# Properties predicted by machine learning (not first-principles results)

compound; theory; remark; n-type SBH [eV]
Fm-3m Pt(111) on P21/c CaTiSiO5(100); ML-r2SCAN+rVV10 with HSE06 band edges; this method failed a lab check; 1.2
film of antiperovskite Ti3AlN (100) on trigonal SiO2 (01-11); ML-r2SCAN+rVV10 with HSE06 band edges; this method failed a lab check; 2.6